Estimates, from a fitted model

# ML-estimated bandgap [electron volts]; ML-estimated Young's modulus [GPa]; ML-estimated point of fusion [kelvins]; ML-estimated Debye temperature θ_D [kelvins]
PbAs2S7 = 1.97 30.8 702 192
Co6MoP6H2O25 = 2.86 102 1183 464
SrYb2Sm2O7 = 4.10 174 2411 398
In(CuSe)3 = 0.93 55 1136 215
Tl0.96Cs0.04Se = 0.84 30.7 807 126
NaLa(PS3)2 = 3.22 41.7 1128 251
Cr0.9Nb0.1Si2 = 0.41 363 1765 783
BaCeS3 = 2.16 63 1753 248